# Values estimated by a neural network (not first-principles results)

When Zr5VZn4 (P4/mmm) is calculated with ML-r2SCAN meta-GGA, the relative change in magnetic moment per unit volumetric strain, (dM/M)/(dV/V) is 1.14.
When V5Sb (Cmmm) is calculated with ML-r2SCAN meta-GGA, the relative change in magnetic moment per unit volumetric strain, (dM/M)/(dV/V) is 8.93.
We ran ML-r2SCAN meta-GGA on Rh2VAl (P4/mmm) and found that its relative change in magnetic moment per unit volumetric strain, (dM/M)/(dV/V) is 3.06.
When Ti5Fe2GaC5 (P4/mmm) is calculated with ML-r2SCAN meta-GGA, the relative change in magnetic moment per unit volumetric strain, (dM/M)/(dV/V) is 1.26.
We ran ML-r2SCAN meta-GGA on Hf4Fe3Ga (P4/mmm) and found that its relative change in magnetic moment per unit volumetric strain, (dM/M)/(dV/V) is 2.65.
We ran ML-r2SCAN meta-GGA on Ba4GdPa2Ta6Si2 (C2) and found that its relative change in magnetic moment per unit volumetric strain, (dM/M)/(dV/V) is 0.19.
We ran ML-r2SCAN meta-GGA on Fe5MgCo4 (P4/mmm) and found that its relative change in magnetic moment per unit volumetric strain, (dM/M)/(dV/V) is 0.44.
We ran ML-r2SCAN meta-GGA on La2Ni10BAs6 (P63/mmc) and found that its relative change in magnetic moment per unit volumetric strain, (dM/M)/(dV/V) is 3.85.
We ran ML-r2SCAN meta-GGA on LaIr2Pt5Rh (C2/m) and found that its relative change in magnetic moment per unit volumetric strain, (dM/M)/(dV/V) is 7.44.
We ran ML-r2SCAN+U on Ba3HfMnGeO9 (P-3m1) and found that its relative change in magnetic moment per unit volumetric strain, (dM/M)/(dV/V) is 0.49.
When Y2FeGeO6 (P-1) is calculated with ML-r2SCAN+U, the relative change in magnetic moment per unit volumetric strain, (dM/M)/(dV/V) is 0.05.